Predictions of a model fitted to DFT for possibly hypothetical materials (not simulated directly).

[ML-r2SCAN+rVV10] amorphous Ti33Zn27Si23Cu17 oxide (remark: a learned potential made the glass): elastic modulus (E) = 90 GPa